According to ML-r2SCAN+U, rubidium hexafluoromanganate(IV) (Rb₂MnF₆) (No. 186) has a vibrational free energy (100 K) of 43.5 meV/atom. According to ML-DFT-r2SCAN, Ca₂O₈Pt₃ (No. 182) has a vibrational free energy (100 K) of 68.3 meV/atom. At the ML-r2SCAN+rVV10 level, PtSe₄Sn (No. 12) shows a vibrational free energy (100 K) of 24.1 meV/atom. According to ML-r2SCAN+rVV10, barium carbonate (BaCO₃) (No. 62) has a vibrational free energy (100 K) of 91.3 meV/atom. According to ML-DFT-r2SCAN, B₂Ca₂CuO₆ (No. 12) has a vibrational free energy (100 K) of 88.2 meV/atom. According to ML-DFT-r2SCAN, Ag₂CdS₄Si (No. 23) has a vibrational free energy (100 K) of 30.1 meV/atom. According to ML-DFT-r2SCAN, Mg₂Y (No. 180) has a vibrational free energy (100 K) of 25.3 meV/atom. According to ML-DFT-r2SCAN, HgMgS2 (I-42d) has a vibrational free energy (100 K) of 30.2 meV/atom. According to ML-DFT-r2SCAN, Co₅Hf (No. 216) has a vibrational free energy (100 K) of 30.0 meV/atom. At the ML-DFT-r2SCAN level, Ge₄Se (No. 15) shows a vibrational free energy (100 K) of 25.2 meV/atom. At the ML-DFT-r2SCAN level, CsO₄PrTi (No. 129) shows a vibrational free energy (100 K) of 52.5 meV/atom. At the ML-DFT-r2SCAN level, C₃GaGe₃N (No. 6) shows a vibrational free energy (100 K) of 84.1 meV/atom. According to ML-r2SCAN+rVV10, Al₂SrTe₄ (No. 125) has a vibrational free energy (100 K) of 20.1 meV/atom. At the ML-DFT-r2SCAN level, AlHgLa₃S₇ (No. 173) shows a vibrational free energy (100 K) of 30.3 meV/atom. At the ML-r2SCAN+U level, CaFe₃O₁₂Si₄ (No. 164) shows a vibrational free energy (100 K) of 84.8 meV/atom. At the ML-DFT-r2SCAN level, Ba₃O₆Se (No. 14) shows a vibrational free energy (100 K) of 50.9 meV/atom.